Output of a DFT surrogate for real and hypothetical materials (not calculations).

Q: What does ML-r²SCAN give for orthorhombic Hf6Ga10Si2Rh3 (space group #31)?
A: The spectral position of the reflectivity minimum is 484 nm.

Q: What does ML-r²SCAN give for hexagonal Ti2AlPt (space group #194)?
A: The spectral position of the reflectivity minimum is 477 nm.

Q: What does ML-r²SCAN give for tetragonal Rh2NbAu (space group #123)?
A: The spectral position of the reflectivity minimum is 529 nm.

Q: What does ML-r²SCAN give for orthorhombic NbCaN2 (space group #62)?
A: The spectral position of the reflectivity minimum is 534 nm.

Task: estimate the ML-r²SCAN result for hexagonal La2Pd2RhTa (space group #187).
Answer: spectral position of the reflectivity minimum 533 nm

Task: estimate the ML-r²SCAN result for cubic Sc2Zn4Ag2Ru2Au3 (space group #216).
Answer: spectral position of the reflectivity minimum 470 nm

Q: What does ML-r²SCAN give for cubic CoIn2 (space group #225)?
A: The spectral position of the reflectivity minimum is 510 nm.

Q: What does ML-r2SCAN+rVV10 give for SrRhSn4 (space group I4/mcm)?
A: The spectral position of the reflectivity minimum is 468 nm.

Task: estimate the ML-r²SCAN result for tetragonal Co2NiZn (space group #99).
Answer: spectral position of the reflectivity minimum 458 nm

Task: estimate the ML-r²SCAN result for Ba2AgZn2Ga (space group Ibam).
Answer: spectral position of the reflectivity minimum 496 nm

Q: What does ML-r²SCAN give for orthorhombic Sn2MgAu3 (space group #65)?
A: The spectral position of the reflectivity minimum is 601 nm.

Q: What does ML-r²SCAN give for cubic MnNi2 (space group #227)?
A: The spectral position of the reflectivity minimum is 454 nm.

Task: estimate the ML-r²SCAN result for tetragonal Cr4MnAl (space group #123).
Answer: spectral position of the reflectivity minimum 552 nm

Task: estimate the ML-r²SCAN result for Ba3Al2Ga7 (space group Cmmm).
Answer: spectral position of the reflectivity minimum 503 nm

Q: What does ML-r²SCAN give for monoclinic V5NbO6 (space group #12)?
A: The spectral position of the reflectivity minimum is 538 nm.

Q: What does ML-r2SCAN+rVV10 give for orthorhombic B3Sn2F (space group #63)?
A: The spectral position of the reflectivity minimum is 522 nm.

Q: What does ML-r²SCAN give for IrV2Al (space group F-43m)?
A: The spectral position of the reflectivity minimum is 526 nm.

Q: What does ML-r²SCAN give for monoclinic Sc2In4Ga3Sn (space group #6)?
A: The spectral position of the reflectivity minimum is 503 nm.

Task: estimate the ML-r²SCAN result for HfNbMo4 (space group Cmmm).
Answer: spectral position of the reflectivity minimum 439 nm

Q: What does ML-r²SCAN give for monoclinic Y3Zr2TaN6 (space group #12)?
A: The spectral position of the reflectivity minimum is 429 nm.

Q: What does ML-r²SCAN give for orthorhombic SPdMn3 (space group #51)?
A: The spectral position of the reflectivity minimum is 468 nm.

Q: What does ML-r²SCAN give for monoclinic Sr2MgZnGe2 (space group #6)?
A: The spectral position of the reflectivity minimum is 433 nm.

Q: What does ML-r²SCAN give for orthorhombic Pd3AuO6 (space group #65)?
A: The spectral position of the reflectivity minimum is 538 nm.

Q: What does ML-r²SCAN give for cubic ScPdTiIn (space group #216)?
A: The spectral position of the reflectivity minimum is 509 nm.